Estimates, from a fitted model

# ML-estimated high-frequency dielectric constant; ML-estimated band gap [eV]
Zr$_{0.93}$Al$_{0.07}$O$_2$ is 4.72 5.50
Eu$_2$S$_3$ is 7.9 1.69
CuSnO2 is 5.5 1.72
antimony phosphide is 23.7 0.82
Sn$_{0.67}$Se$_{1.4}$S$_{0.6}$ is 9.5 1.33
MnAs$_{0.11}$P$_{1.89}$Se$_4$ is 8.5 1.82
Pb$_{0.44}$Sn$_{0.56}$Te is 40.7 0.08
CuSnF$_4$ is 2.94 3.06
MnFe1.9Bi0.1S4 is 11.3 0.68
MgTe$_{0.25}$S$_{0.75}$ is 4.16 3.75
Sr$_{0.08}$Ba$_{0.92}$RuO$_3$ is 11.9 0.27
InCl3 is 3.16 5.10
C$_3$Ba$_2$NbN$_4$ is 4.32 2.82
LiLaMo$_3$O$_8$ is 5.8 1.33
lead zinc niobate is 5.9 3.24
Zr$_2$BF$_{11}$ is 2.08 8.27
Li$_3$Er$_3$PbS$_7$ is 6.0 2.46
Al$_{0.7}$Ga$_{0.3}$CuSe$_2$ is 6.5 2.23
GePS (Pnna) is 7.1 2.15
Ce$_2$SN$_2$ is 9.2 1.83
LaEu6PSe9S4 is 8.3 1.24
strontium nitride (Ia-3) is 5.7 1.02
In$_{0.874}$Cr$_{0.046}$O (Fm-3m) is 5.8 1.76
Na3Pr2GaSe6 is 5.6 2.42